Rough figures, taken from calculations and perturbed at random

formula, space group, system, functional, remark, result
tetragonal SrTiO3, -, O vacancy beside La in place of one Sr atom, approximate HSE06, "sensitive to the host's soft mode; the perfect host can distort, which the reference lacks", "binding energy, neutral complex from neutral partners -0.01 eV"
diamond-cubic Ge, Fd-3m, Si on Ge's site next to Sn on Ge's site, approximate HSE06, -, binding energy evaluated at the conduction band's bottom -0.02 eV
Si2N2O, -, "Sn atom at an interstitial site with charge +2, orthorhombic", approximate HSE06, -, migration enthalpy (along [0 0 1]) 1.01 eV
wurtzite ZnO, -, Ag on Zn's site next to N on O's site, approximate HSE06, -, binding energy of the complex formed via Ag_Zn(0) + N_O(+2) → Ag_Zn–N_O(+2) 2.21 eV
polar orthorhombic HfO2, -, one Sr atom in place of a host Hf atom as a nearest neighbour of substitutional F on the O site, approximate HSE06, the host may rearrange around F_O–Sr_Hf(+2); the host may rearrange around Sr_Hf(+1), energy gain upon F_O(+1) + Sr_Hf(+1) → F_O–Sr_Hf(+2) 0.85 eV
monoclinic ZrO2, P21/c, Hf on Zr's site next to interstitial F, approximate HSE06, Hf_Zr–F_i can rearrange into a lower defect; the host may rearrange around F_i(0); F_i can rearrange into a lower defect, binding energy (positive if they attract) (between neutral defects) 0.08 eV
CuAu-I ordered InGaAs2, -, "nearest-neighbor pair of a H atom at an interstitial site and a H interstitial, an ordered alloy", approximate HSE06, -, defect-pair binding energy for H_i(+1) + H_i(+1) + 2 e⁻ → H_i–H_i(0) 1.66 eV
zinc-blende InP, -, mobile interstitial F [-1], approximate r2SCAN, -, hopping barrier for long-range diffusion (in all three dimensions) 1.38 eV
zinc-blende GaAs, -, copper on the gallium site paired with substitutional indium on the gallium sublattice, approximate HSE06, -, binding energy (positive if they attract) (between neutral defects) -0.08 eV
SiGe, F-43m, "Cu migration by the interstitial mechanism, ordered zinc-blende, charge 0, unpaired electrons: 1", approximate HSE06, "At the lowest form or the saddle a carrier is only weakly bound, and spreads over much of the supercell; The lowest form's or the saddle's largest moves, in the smaller cell and then in HSE06, add up to over 0.8 Å, so HSE06's value is less sure", migration barrier (in all three dimensions) 0.59 eV
α-quartz SiO2, -, nearest-neighbor pair of a F atom at an interstitial site and an Al_Si substitution, approximate HSE06, Al_Si–F_i can rearrange into a lower defect, thermodynamic charge transition level (-1/-2) from the valence band 3.15 eV
4H-SiC, -, Al on Si's site next to Sc on Si's site, approximate HSE06, -, position of the -1/-2 level above the VBM 1.14 eV
silicon, -, B on Si's site next to interstitial Si, approximate HSE06, -, binding energy with pair and constituents neutral 1.8 eV
2H-MoS2, P63/mmc, nearest-neighbor pair of a H_i interstitial and a V_S vacancy, approximate HSE06, -, 0/-1 level below the conduction band minimum 0.07 eV
AlN, P63mc, "vacancy-mediated Hf diffusion, wurtzite, on Al's site, paired with a vacancy of Al, charge -2", approximate HSE06, -, energy barrier for diffusion (excluding formation) (in all three dimensions) 2.98 eV
In2O3, -, "diffusing Pd interstitials with charge +2, bixbyite, unpaired electrons: 2", approximate r2SCAN, "The lowest form's or the saddle's largest moves, in the smaller cell and then in HSE06, add up to over 0.8 Å, so HSE06's value is less sure; If the spin changes on the way, to 0 unpaired electrons, the barrier in r2SCAN could be as low as 1.35 eV; If the spin changes on the way, to 0 unpaired electrons, the barrier in HSE06 could be as low as 1.25 eV", energy barrier for diffusion (excluding formation) (in all three dimensions) 1.59 eV
cubic Sc2O3, -, N on O's site next to a vacancy of Sc, approximate HSE06, -, transition level above valence band (+2/+1) 2.4 eV
HfZrO4, Pc, "complex of Mg at a Hf site and Ti replacing a Hf atom, an ordered alloy", approximate HSE06, -, transition level below conduction band (0/-2) 4.42 eV
GaN, P63mc, "vacancy-mediated Sc diffusion, wurtzite, on Ga's site, paired with a vacancy of Ga, charge -3", approximate HSE06, -, migration barrier (within the (0 0 1) plane) 1.88 eV
rutile (TiO2), -, 1NN complex of Ga at a site normally held by Ti with substitutional Mg on the Ti site, approximate HSE06, sensitive to the host's soft mode; Ga_Ti–Mg_Ti(0) may not be converged, complex binding energy for total charge 0 0.16 eV
hexagonal La2O3, -, Zr_La–V_La complex in charge state -2, approximate r2SCAN, -, migration energy (within the (0 0 1) plane) 1.58 eV
zinc-blende GaP, -, O atom occupying a P site, approximate HSE06, -, 0/-1 transition level relative to the CBM (downward) 1.05 eV
quartz-type GeO2, -, empty O lattice site directly beside a vacant Ge site, approximate HSE06, the host may rearrange around v_Ge–v_O(-4); v_Ge–v_O(-4) may not be converged; v_Ge–v_O can rearrange into a lower defect, CBM-referenced depth of ε(-2/-4) -0.04 eV
cubic Y2O3, -, F occupying one O site adjacent to a single O vacancy, approximate HSE06, F_O–v_O(-1) has rearranged away from the named sites, charge transition level (0/-1) below the conduction band minimum -0.02 eV